# Learned estimates of DFT results for materials that may not exist (not simulated directly)

When scheelite ZrGeO4(001) on a cubic C(110) substrate is calculated with ML-r²SCAN+rVV10 (remark: this method failed a lab check), the interface separation energy is 1.55 J/m2. When trigonal La2O2Se(0001) on a hexagonal WSe2(0001) substrate is calculated with ML-r²SCAN+rVV10 (remark: this method failed a lab check), the interface separation energy is 0.37 J/m2. When CsCl-type ErMg(110) on a rhombohedral RbHoSe2(0001) substrate is calculated with ML-r²SCAN+rVV10 (remark: this method failed a lab check), the interface separation energy is 0.19 J/m2. We ran ML-r²SCAN+rVV10 on tetragonal CuGaS2(110) on a cubic SiC2N4(110) substrate (remark: this method failed a lab check) and found that its interface separation energy is 0.36 J/m2. We ran ML-r²SCAN+rVV10 on P21/c PrCuS2(001) on P-3m1 SrMg2Sb2(0001) (remark: this method failed a lab check) and found that its interface separation energy is 0.79 J/m2. We ran ML-r²SCAN+rVV10 on P-421c Pd4Se(001) on P21/c NdS2(100) (remark: this method failed a lab check) and found that its interface separation energy is 2.07 J/m2. We ran ML-r²SCAN+rVV10 on orthorhombic TcP3(100) on a tetragonal Si3Ge(112) [diamond structure (110)] substrate (remark: this method failed a lab check) and found that its interface separation energy is 2.18 J/m2. When orthorhombic MgSiN2(010) on a tetragonal Ba2ZrO4(001) substrate is calculated with ML-r²SCAN+rVV10 (remark: this method failed a lab check), the interface separation energy is 1.81 J/m2.